Machine-learning estimates for known or invented materials

Calculations on the B$_3$C$_2$In(10$\bar{1}$0) surface [P6$_3$/mmc] with ML-DFT (r2SCAN) yield a WF of 4.14 eV.
With ML-DFT (r2SCAN), we obtain for the CoLa$_2$Pt(0 0 1) surface [P2$_1$/m] a WF of 2.26 eV.